Estimates, from a fitted model

Each compound, then its ML-estimated fundamental gap [electron-volts]
Cs₂Sn₀.₈In₀.₂I₅.₈₉ 1.22
KMgBeI₅ 4.69
LiEuN 0.82
SmMgPO 2.24
Cs₀.₉₆Rb₀.₀₄S 2.61
Mn₂Fe₃Se₈ 0.78
Sr₀.₀₅Ca₁.₉₅ScSbO₆ 3.80
In2NaAg1.2Cu1.8Se5 1.30
Ni₀.₉₉₅Al₀.₀₀₅S 0.25
Cs₀.₉₈Tl₀.₀₂Y₃O₂NH₂ 2.52
Gd1.5Nd0.5O3 5.16
Cs2GeI2N4 3.13
CeBiSe₂O 0.40
Zn₀.₈Cd₀.₂SnSb₂ 0.31
Bi₁.₉₈Sb₀.₀₂Se₃ 0.33
AgHgAsSe₃ [C2/c] 1.49
Ce₂Dy₂GeTe₄S₅ 1.08
Li₁₁Tb₃SiSe₁₂ 2.58
Mg₃Co₂Si₃O₁₂ 3.52
beryllium phosphide (Be₃P₂) 1.56
Ce₀.₄Yb₀.₆O₁.₉ 3.19
Cd₃Te₂Br₂ 2.40
Sr₅Si₂As₆ 1.21
Na2Eu2Ti3O10 2.92